At the ML-r2SCAN meta-GGA level, FrF [Fm-3m] shows a predicted E_g^dir of 5.36 eV.
According to ML-r2SCAN meta-GGA, YAl5Fe3Ir [Pba2, #32] has an interband contribution to ε_2 at 2 eV of 19.0.
According to ML-r2SCAN+U, CaFePd2O6 [P-1, #2] has a separation between the lowest conduction band and the next one of the same spin of 0.13 eV.
According to ML-r2SCAN meta-GGA, CeRuSb [Pnma, #62] has an interband contribution to ε_2 at 1.5 eV of 22.7.